melt-quenched amorphous Al-La-Pb-O (cation ratio Al:La:Pb = 43:29:28) by ML-r2SCAN+rVV10 (remark: a learned potential made the glass) -> density 5.86 g/cm³
melt-quenched amorphous Ga₂₀.₁Ta₁₂.₇Y₅.₈O₄₃N₁₈.₄ by ML-r²SCAN (remark: a learned potential made the glass) -> formation energy -2.17 eV/atom